Surrogate-model predictions

formula  theory  remark  work of separation [J/m²]
Ti₃AlN(111) (Pm3̄m)/SiO₂(101) (I4̄2d)  ML-estimated r2SCAN+rVV10  this method failed a lab check: work of separation  2.7
P4/nmm SrTiN2(001) on I-43m Ca4Al6O13(100)  ML-estimated r2SCAN+rVV10  -  1.4
Cc Cu2SiS3(010) on Fm-3m CoO(100)  ML-estimated r2SCAN+rVV10  -  0.8
NbRh₃(100) (Pm3̄m)/ZnO(112̄0) (P6₃mc)  ML-estimated r2SCAN+rVV10  this method failed a lab check: work of separation  3.2
Cmcm HfSi2(010) on P63/mmc Co(10-10)  ML-estimated r2SCAN+rVV10  -  5
ZrH₂(112) (I4/mmm)/HoHg(110) (Pm3̄m)  ML-estimated r2SCAN+rVV10  -  2.1
P-62m NaO(10-10) on Pnma YF3(010)  ML-estimated r2SCAN+rVV10  -  1.6
P63/mmc Hf(0001) on Pnma GdScO3(100)  ML-estimated r2SCAN+rVV10  this method failed a lab check: work of separation  2.7
Ta(110) (Im3̄m)/BaAl₂O₄(0001) (P6₃22)  ML-estimated r2SCAN+rVV10  this method failed a lab check: work of separation  1.7
N-terminated antiperovskite-type Ti₃AlN(001) covered by Pt(001)  ML-estimated r2SCAN+rVV10  this method has passed no lab check, and failed one on pairs that react  4.8
Li₂CeP₂(0001) (P3̄m1)/BaCu₂Se₂(100) (Pnma)  ML-estimated r2SCAN+rVV10  -  1.2
calcite-type MgCO₃(101̄4) covered by Al₃Sc(111)  ML-estimated r2SCAN+rVV10  this method failed a lab check: a work of adhesion's change between two substrates  0.5
Pm-3m Ti3AlC(100) on Fddd Ag2SO4(001)  ML-estimated r2SCAN+rVV10  this method failed a lab check: work of separation  2.3
K2NiF4-type Sr₂TiO₄(001) covered by Co(0001)  ML-estimated r2SCAN+rVV10  this method failed a lab check: a work of adhesion's change between two substrates  1.1
KBr(100) (Fm3̄m)/BeO₂H₂(001) (P2₁2₁2₁)  ML-estimated r2SCAN+rVV10  -  0.4
TiB₂(101̄2) (P6/mmm)/AgGaSe₂(101) (I4̄2d)  ML-estimated r2SCAN+rVV10  this method failed a lab check: work of separation  2.5
Fd-3m YIr2(110) on I4/m Nb5Te4(100)  ML-estimated r2SCAN+rVV10  -  1.6
CuScO₂(101̄0) (P6₃/mmc)/SrCN₂(011̄2) (R3̄m)  ML-estimated r2SCAN+rVV10  -  0.7
P63/mmc Zn(0001) on R-3m PdCoO2(01-12)  ML-estimated r2SCAN+rVV10  -  1.5
P63/mmc Lu(10-11) on P63/mmc Sc2O2S(0001)  ML-estimated r2SCAN+rVV10  this method failed a lab check: work of separation  2.2
Pm-3m HoMg(100) on Fm-3m Ca(110)  ML-estimated r2SCAN+rVV10  -  1.4
TaAs(001) (I4₁md)/FeS₂(100) (Pa3̄)  ML-estimated r2SCAN+rVV10  this method failed a lab check: work of separation  3.2
Ga(111) (Cmce)/Nb₃Pt(110) (Pm3̄n)  ML-estimated r2SCAN+rVV10  -  4
P-31m Ta2N(10-10) on Pnma GeSe(100)  ML-estimated r2SCAN+rVV10  this method failed a lab check: work of separation  2.3